All results below come from a machine-learned surrogate that estimates what the named method would give; none is a calculation or measurement. Some random noise has been added.

In surrogate r2SCAN, the interfacial segregation energy associated with an interstitial gold atom at the plane of contact between ScAl₃ and SiGe(001) (remark: an idealized interface) is -3.14 eV.
Property: binding energy Eb (isolated defects minus complex) for neutral defects; system: the N_Si–Pd_Si center in diamond cubic silicon; surrogate HSE06 value: 2.23 eV.
The table lists the surrogate HSE06 pair binding energy for neutral defects (isolated defects minus complex) for the (B_i–Fe_W) defect complex in 2H-WS2 as 3.16 eV.
Surrogate r2SCAN+rVV10 work of separation (relaxed separated slabs minus the joined interface, per unit area, with the impurity on its preferred side) for Ti-terminated Ti₂AlN(0001) (211 MAX structure) covered first with 7.8e14 atoms/cm² of hydrogen and then with Ta(110) (remark: this method has passed no lab check, and failed one on pairs that react): about 3.9 J m⁻².
Method: surrogate r2SCAN; property: bulk-to-interface transfer energy (dopant energy at the best interface site minus that in the semiconductor); structure: a substitutional aluminum atom at the buried interface of a-HfO₂-covered Si(001) (remark: an idealized interface; a learned potential made the glass); value: -0.99 eV.
For reference, the surrogate HSE06 E$_b$ (neutral defects, isolated defects minus complex) for a vacancy of P next to Pt on Ga's site in zinc-blende GaP (F-43m) is about 1.8 eV.
For the relaxed separation energy per unit area of Mo-terminated Mo₂B(001) (CuAl2 structure) coated with Y(0001), with phosphorus at a coverage of 0.75 ML at the boundary (remark: this method has passed no lab check, and failed one on pairs that react), surrogate r2SCAN+rVV10 yields about 3.0 J m⁻².
For Cu on Si's site next to Sn on Si's site in zinc-blende SiGe (F-43m, an ordered alloy), surrogate HSE06 gives the binding energy (positive if they attract) (between neutral defects) as 0.1 eV.
Using surrogate r2SCAN, we find that the minimum segregation energy (interface minus semiconductor interior, at the most favourable site) for the P_Si substitutional defect at the plane of contact between CaAl₂ and Si(001) (remark: an idealized interface) is about -1.6 eV.
[surrogate r2SCAN] The best-site segregation energy for boron substituting for Si at the Si(001) face beneath a layer of ZrGe (remark: an idealized interface) is -1.3 eV.
[surrogate r2SCAN+rVV10] The impurity-modified work of separation for the Mo(110)/Ru-terminated RuSi(111) (caesium chloride structure) interface with 0.38 ML of chromium (remark: this method has passed no lab check, and failed one on pairs that react) is 5.0 J m⁻².
Property: association energy (neutral pair from neutral constituents, positive = bound); system: H on Si's site next to interstitial vanadium in diamond cubic Si (Fd-3m); surrogate HSE06 value: 3.27 eV.
The entry for the aluminum-on-Si substitution located at the SiGe(001)/MoB boundary (remark: an idealized interface) records the surrogate r2SCAN segregation energy (negative when the best interface site is more stable than a site inside the semiconductor) as -1.24 eV.
The surrogate r2SCAN number for the energy of segregation (dopant at the optimal interface site minus dopant in the semiconductor) of oxygen at an interstitial site at the boundary between Si(001) and a film of a-Ga₂O₃ (remark: an idealized interface; a learned potential made the glass) is -1.8 eV.
In this work, the binding energy (positive if bound) for neutral defects for Ag_{B}–Sc_{B} in hexagonal boron nitride at the surrogate HSE06 level is 0.7 eV.
Checked the surrogate HSE06 vacancy-dopant cluster binding energy (amount by which the neutral cluster lies below all its isolated neutral parts) for a complex of one vacancy and four Ga on adjoining lattice sites in diamond-cubic germanium and got about 2.2 eV.
Note on an extra carbon atom between lattice sites at the interface of Si(111) with an overlayer of Ni₃Ge (remark: an idealized interface): segregation energy (negative when the best interface site is more stable than a site inside the semiconductor) with surrogate r2SCAN is -2.3 eV.
